Approximate values from a learned model for possibly hypothetical materials (not first-principles results).

1. Cs$_{2}$POF$_{5}$ (I4mm): ML-r2SCAN shifted to the HSE06 gap direct absorption edge (α = 1 μm⁻¹) 7.86 eV
2. Tl$_{10}$Sb$_{2}$As$_{3}$Au$_{5}$S$_{8}$O$_{12}$ (P2$_{1}$/c): ML-r2SCAN shifted to the HSE06 gap direct absorption edge (α = 1 μm⁻¹) 2.32 eV
3. Ni$_{3}$GdO$_{6}$ (P2$_{1}$/c): ML-r2SCAN shifted to the HSE06 gap direct absorption edge (α = 1 μm⁻¹) 1.81 eV
4. SrK$_{2}$O$_{2}$ (C2/c): ML-r2SCAN shifted to the HSE06 gap direct absorption edge (α = 1 μm⁻¹) 3.64 eV
5. CoK$_{2}$S$_{3}$ (C2/c): ML-r2SCAN+rVV10 shifted to the HSE06 gap direct absorption edge (α = 1 μm⁻¹) 1.47 eV
6. RbLa(SCN)4 (P21212): ML-r2SCAN shifted to the HSE06 gap + SOC direct absorption edge (α = 1 μm⁻¹) 4.34 eV
7. PaNaOSe$_{2}$ (Cmcm): ML-r2SCAN shifted to the HSE06 gap direct absorption edge (α = 1 μm⁻¹) 1.82 eV
8. U$_{4}$ScYb$_{7}$O$_{24}$ (I-4): ML-r2SCAN shifted to the HSE06 gap direct absorption edge (α = 1 μm⁻¹) 3.94 eV
9. LiEuO2 (Pnma): ML-r2SCAN shifted to the HSE06 gap direct absorption edge (α = 1 μm⁻¹) 3.36 eV
10. SnTi$_{3}$O$_{8}$ (Cmmm): ML-r2SCAN+U shifted to the HSE06 gap direct absorption edge (α = 1 μm⁻¹) 3.95 eV
11. PrAgS$_{4}$O$_{14}$ (P2$_{1}$/c): ML-r2SCAN shifted to the HSE06 gap direct absorption edge (α = 1 μm⁻¹) 6.43 eV
12. Rb6AuH3Cu2 (C2/m): ML-r2SCAN+rVV10 shifted to the HSE06 gap direct absorption edge (α = 1 μm⁻¹) 1.72 eV
13. AlNCl$_{6}$ (P2$_{1}$/c): ML-r2SCAN+rVV10 shifted to the HSE06 gap direct absorption edge (α = 1 μm⁻¹) 4.10 eV
14. Gd2Dy2Pd3O12 (P21/c): ML-r2SCAN shifted to the HSE06 gap direct absorption edge (α = 1 μm⁻¹) 2.67 eV
15. Ti$_{3}$U$_{6}$ZrSr$_{4}$O$_{30}$ (P-1): ML-r2SCAN shifted to the HSE06 gap + SOC direct absorption edge (α = 1 μm⁻¹) 3.54 eV
16. Li13H10BrN3O2 (P-1): ML-r2SCAN+rVV10 shifted to the HSE06 gap direct absorption edge (α = 1 μm⁻¹) 4.22 eV
17. InSeO3F (Pm): ML-r2SCAN shifted to the HSE06 gap direct absorption edge (α = 1 μm⁻¹) 5.27 eV
18. Ca$_{6}$SiBiAsSO$_{4}$ (I4mm): ML-r2SCAN shifted to the HSE06 gap + SOC direct absorption edge (α = 1 μm⁻¹) 1.42 eV
19. Ra5Sn2P6 (Pbam): ML-r2SCAN+rVV10 shifted to the HSE06 gap direct absorption edge (α = 1 μm⁻¹) 1.02 eV
20. Ca4CdGa3As3P8 (Amm2): ML-r2SCAN shifted to the HSE06 gap direct absorption edge (α = 1 μm⁻¹) 1.63 eV
21. PtMgBi$_{2}$O$_{6}$ (P2/m): ML-r2SCAN shifted to the HSE06 gap direct absorption edge (α = 1 μm⁻¹) 2.88 eV
22. NaScAl$_{4}$H$_{16}$ (Cmcm): ML-r2SCAN shifted to the HSE06 gap direct absorption edge (α = 1 μm⁻¹) 5.24 eV
23. AuLaCaSe$_{3}$ (Cmcm): ML-r2SCAN+rVV10 shifted to the HSE06 gap direct absorption edge (α = 1 μm⁻¹) 2.09 eV
24. Cu$_{2}$SiTe$_{2}$ (C2/c): ML-r2SCAN shifted to the HSE06 gap + SOC direct absorption edge (α = 1 μm⁻¹) 0.79 eV